AlCo$_2$Y (Pmma), V$_\text{Co}$ migration, path: the easiest by ML-r2SCAN on a learned potential's paths => E$_{mig}$ 1.27 eV
YPtGe (Pmmn), Y migration by the vacancy mechanism, path: the easiest by ML-r2SCAN on a learned potential's paths => E$_{mig}$ 2.05 eV
Sr2Co7SbAs6S6O21 (C2/m), Sr migration by the vacancy mechanism, charge: 2, path: the easiest by ML-r2SCAN+U on a learned potential's paths => E$_{mig}$ 1.81 eV
Mo$_3$Sc (Pm$\bar{3}$n), Mo$_\text{i}$ diffusion, path: the easiest by ML-r2SCAN on a learned potential's paths => E$_{mig}$ 0.24 eV
As$_4$GaSc$_3$ (P$\bar{4}$3m), V$_\text{Sc}$ migration, ion charge: 3, path: the easiest by ML-r2SCAN+rVV10 on a learned potential's paths => E$_{mig}$ 0.82 eV
Ba$_7$O$_{24}$RaTi$_8$ (I4mm), V$_\text{O}$ migration, ion charge: -2, path: the easiest by ML-r2SCAN on a learned potential's paths => E$_{mig}$ 0.66 eV
BiFe$_2$Mo$_8$ (C2/m), V$_\text{Mo}$ migration, path: the easiest by ML-r2SCAN on a learned potential's paths => E$_{mig}$ 1.45 eV
CaGaO$_4$ (C2/c), V$_\text{Ca}$ migration, ion charge: 2, path: the easiest by ML-r2SCAN on a learned potential's paths => E$_{mig}$ 1.37 eV
Fe$_3$Sn (Pm$\bar{3}$m), V$_\text{Fe}$ migration, path: the easiest by ML-r2SCAN on a learned potential's paths => E$_{mig}$ 0.89 eV
BaNb2O6 (Pbam), Ba migration by the vacancy mechanism, charge: 2, path: the easiest by ML-HSE06 on a learned potential's paths => E$_{mig}$ 3.00 eV
CuNb$_2$O$_6$ (Pbam), V$_\text{O}$ migration, ion charge: -2, path: the easiest by ML-r2SCAN on a learned potential's paths => E$_{mig}$ 0.69 eV
As$_2$Na$_2$Si (Ibam), V$_\text{Si}$ migration, ion charge: 2, path: the easiest by ML-r2SCAN on a learned potential's paths => E$_{mig}$ 0.85 eV
Mg$_4$SSe$_3$ (P$\bar{4}$3m), Mg$_\text{i}$ diffusion, ion charge: 2, path: the easiest by ML-HSE06 on a learned potential's paths => E$_{mig}$ 0.98 eV
C$_2$SSiV$_4$ (P$\bar{6}$m2), S$_\text{i}$ diffusion, path: the easiest by ML-r2SCAN on a learned potential's paths => E$_{mig}$ 0.74 eV
PdGe2 (C2/c), Ge migration by the interstitial mechanism, path: the easiest by ML-r2SCAN on a learned potential's paths => E$_{mig}$ 0.20 eV
CaSb$_2$TeY$_2$ (I4/mmm), Sb$_\text{i}$ diffusion, path: the easiest by ML-r2SCAN+rVV10 on a learned potential's paths => E$_{mig}$ 0.46 eV
B$_2$Ce (P6/mmm), V$_\text{B}$ migration, path: the easiest by ML-r2SCAN on a learned potential's paths => E$_{mig}$ 2.19 eV
AgHfZn$_{14}$ (Amm2), V$_\text{Ag}$ migration, path: the easiest by ML-r2SCAN on a learned potential's paths => E$_{mig}$ 1.12 eV
F$_4$Ni$_8$O$_{16}$P$_3$Sb (R3m), V$_\text{Ni}$ migration, ion charge: 2, path: the easiest by ML-HSE06 on a learned potential's paths => E$_{mig}$ 1.23 eV
Cu$_2$GaLiTe$_4$ (I$\bar{4}$2m), Cu$_\text{i}$ diffusion, ion charge: 1, path: the easiest by ML-r2SCAN+rVV10 on a learned potential's paths => E$_{mig}$ 0.18 eV
HgNiO$_6$WZn (C2/m), V$_\text{O}$ migration, ion charge: -2, path: the easiest by ML-HSE06 on a learned potential's paths => E$_{mig}$ 0.84 eV
AsGa (F$\bar{4}$3m), As$_\text{i}$ diffusion, path: the easiest by ML-r2SCAN+rVV10 on a learned potential's paths => E$_{mig}$ 0.44 eV
C$_4$H$_8$N$_{16}$O$_2$ (P$\bar{1}$), V$_\text{C}$ migration, ion charge: 2, path: the easiest by ML-r2SCAN on a learned potential's paths => E$_{mig}$ 1.47 eV
AsBCs$_3$P (Cc), B$_\text{i}$ diffusion, ion charge: 3, path: the easiest by ML-r2SCAN on a learned potential's paths => E$_{mig}$ 0.58 eV